Crystal & Space group & Theory & Predicted energy gap [eV] \\
\hline
monoclinic PaClBr$_{3}$ & C2/m, No. 12 & ML-HSE06 & 2.8 \\